# Learned estimates of DFT results for materials that may not exist

[ML-DFT (r2SCAN)] Pt2ZnBa3O9 in #194 (remark: without LO-TO splitting): ω_max(Γ) = 700 cm⁻¹
[ML-DFT (r2SCAN)] Zr2SiO6 in #5 (remark: without LO-TO splitting): ω_max(Γ) = 974 cm⁻¹